{"formula": "Zr2Ir6Ga", "sg": "No. 225", "case": "(3 1 1)-oriented surface", "xc": "ML-r2SCAN meta-GGA", "work function Φ [eV]": 4.5}